Ca₂MgWO₆ (calcium magnesium tungstate) (I4/m, no. 87) was studied in ML-HSE06 hybrid DFT (remark: without LO-TO splitting), where its maximum zone-center phonon frequency (no LO-TO splitting) equals 865 cm-1.
Be₁₆B₄Sb₄O₃₁ (C2/m, no. 12) was studied in ML-DD-r2SCANH with spin-orbit coupling, where its predicted band-gap energy equals 6.02 eV.
Within ML-r2SCAN meta-GGA, Zr₂Rh in contact with AlN (101̄0) is found to have an interface energy of 1.29 J/m².
YTi₂Rh₃ (P4/mmm, no. 123) was studied in ML-DFT (PBEsol), where its predicted band-gap energy equals 0.00 eV.